Surrogate-model predictions

Crystal & System & Method & Binding energy (positive if they attract) (Sc_Hf(0) + Ta_Hf(+1) → Sc_Hf–Ta_Hf(+1)) [eV] \\
\hline
baddeleyite-type HfO$_2$ & substitutional scandium on the hafnium site adjacent to substitutional tantalum on the hafnium site (Sc$_{\mathrm{Hf}}$–Ta$_{\mathrm{Hf}}$) & estimated HSE06 & 0.07 \\